Ba₂Cu₇Al₁₂ in #147 by ML-r2SCAN -> width of the hyperbolic region 0.000 eV